Crystal & Theory & Remark & n-SBH [eV] \\
\hline
Ti(0001)/cubic CdSe(110) stack, lattice match 2 & ML-r2SCAN+rVV10 with HSE06 band edges & this method failed a lab check & -0.41 \\